ML-r2SCAN meta-GGA gives trigonal La2AgPt3Y2 (P3m1, #156) a largest principal value of ωp of 3.54 eV.